Task: estimate the ML-r2SCAN result for Ni3Pt4Ga (I4/mmm).
Answer: predicted E_g 0.0 eV

Q: What does ML-r2SCAN+rVV10 give for glassy Ga₀.₂₈Si₀.₂₉Te₀.₄₃ (remark: a learned potential made the glass)?
A: The Young's modulus E is 41 GPa.

Task: estimate the ML-HSE06 result for ZnScRuO₆ (R3m).
Answer: predicted E_g 0.7 eV

Task: estimate the ML-r2SCAN+rVV10 with HSE06 band edges result for Rh(001) deposited on KCl(110).
Answer: φ_Bn 2.6 eV